Machine-learning estimates, not calculations

We ran estimated HSE06 on a nearest-neighbor pair of a Cu interstitial and Sc in place of one Hf atom in ferroelectric orthorhombic HfO2 and found that its binding energy for E_F pinned at mid-gap is 0.46 eV.

When a N_O substitution next to Zr in place of one Mg atom in rock-salt MgO is calculated with estimated HSE06, the binding energy (positive if they attract) (N_O(-1) + Zr_Mg(0) → N_O–Zr_Mg(-1)) is 0.41 eV.